Machine-learning estimates, not calculations

Fm-3m LuS(100) on P63/mmc Ti2GaC(0001) by ML-predicted r²SCAN+rVV10 → work of separation 2.5 J/m²
rutile CoF₂(100) covered by cubic HfN(100) by ML-predicted r²SCAN+rVV10 (remark: this method failed a lab check: work of separation) → work of separation 2.4 J/m²
Fm-3m LaP(100) on P4/nmm LaSF(001) by ML-predicted r²SCAN+rVV10 → work of separation 0.5 J/m²
rhombohedral BaTiO₃(112̄0) covered by monoclinic ZrTe₃(001) by ML-predicted r²SCAN+rVV10 (remark: this method failed a lab check: work of separation) → work of separation 0.4 J/m²
V(110) in contact with Al-ended aluminium diboride-structured AlB₂(0001) by ML-predicted r²SCAN+rVV10 (remark: this method has passed no lab check, and failed one on pairs that react) → work of separation 4.2 J/m²
tetragonal TiH₂(101) covered by L10 MnPt(101) by ML-predicted r²SCAN+rVV10 → work of separation 2.7 J/m²
P63/mmc Nb2GaC(0001) on Pm-3m Ba3SnO(100) by ML-predicted r²SCAN+rVV10 → work of separation 2.1 J/m²
tetragonal Ca₄Sb₂O(001) covered by orthorhombic AuSn₄(110) by ML-predicted r²SCAN+rVV10 (remark: this method failed a lab check: work of separation) → work of separation 0.8 J/m²
TiO₂(100) [P4₂/mnm] covered by orthorhombic CaAg(010) by ML-predicted r²SCAN+rVV10 (remark: this method failed a lab check: work of separation) → work of separation 1.6 J/m²
P42/mnm RuO2(110) on Fm-3m NaI(100) by ML-predicted r²SCAN+rVV10 (remark: this method failed a lab check: work of separation) → work of separation 0.6 J/m²
trigonal Co₂AlSi₂(011̄1) covered by orthorhombic RuB₂(100) by ML-predicted r²SCAN+rVV10 → work of separation 3.4 J/m²
trigonal La₂O₃(0001) covered by fluorite-type NiSi₂(111) by ML-predicted r²SCAN+rVV10 (remark: this method failed a lab check: work of separation) → work of separation 1.7 J/m²
rutile RuO₂(110) covered by orthorhombic PtSi(101) by ML-predicted r²SCAN+rVV10 → work of separation 2.2 J/m²
monoclinic PbTi₃O₇(001) covered by orthorhombic BaCu₂Se₂(001) by ML-predicted r²SCAN+rVV10 → work of separation 0.8 J/m²
R-3c Ti2O3(0001) on R-3m TlBiTe2(0001) by ML-predicted r²SCAN+rVV10 (remark: this method failed a lab check: work of separation) → work of separation 0.5 J/m²
tetragonal Ti₅Te₄(110) covered by rhombohedral NiS(101̄1) by ML-predicted r²SCAN+rVV10 → work of separation 0.9 J/m²
cubic YSb(100) covered by tetragonal Ni₃P(100) by ML-predicted r²SCAN+rVV10 → work of separation 2.2 J/m²
tetragonal BaAu₂O₄(110) covered by cubic YPt₃(110) by ML-predicted r²SCAN+rVV10 (remark: this method failed a lab check: work of separation) → work of separation 2.4 J/m²
cubic ScF₃(110) covered by tetragonal CuAu(110) by ML-predicted r²SCAN+rVV10 (remark: this method failed a lab check: work of separation) → work of separation 0.4 J/m²
Pm-3m HfRu(100) on Cmcm AgCuS(100) by ML-predicted r²SCAN+rVV10 (remark: this method failed a lab check: work of separation) → work of separation 3 J/m²
Ca(111) in contact with SrO-ended cubic perovskite-structured SrTiO₃(001) by ML-predicted r²SCAN+rVV10 (remark: this method failed a lab check: a work of adhesion's change between two substrates) → work of separation 0.6 J/m²
P63/mcm Zr5Al3C(0001) on R-3m NaInSe2(01-12) by ML-predicted r²SCAN+rVV10 (remark: this method failed a lab check: work of separation) → work of separation 2.3 J/m²
orthorhombic Ba₂ZnSb₂(110) covered by monoclinic Nb₆C₅(110) by ML-predicted r²SCAN+rVV10 (remark: this method failed a lab check: work of separation) → work of separation 1.5 J/m²